Estimates, from a fitted model

Each compound, then its ML-estimated band gap [eV]
Cd<sub>0.85</sub>Zn<sub>0.15</sub>O | 2.54
La0.58Ti1.42O2.28N0.66 | 0.68
CsK<sub>4</sub>Zn<sub>2</sub>SbAs<sub>2</sub> | 1.12
Zn<sub>0.38</sub>Mn<sub>0.62</sub>CN<sub>2</sub> | 3.69
Cs<sub>2</sub>Be<sub>2</sub>Si<sub>2</sub>O<sub>7</sub> (Pnn2, No. 34) | 6.93
Cr<sub>0.8</sub>Bi<sub>0.2</sub>PS<sub>4</sub> | 1.30
Te<sub>0.15</sub>B<sub>0.85</sub>N | 3.49
Rb2LiScI6 | 2.95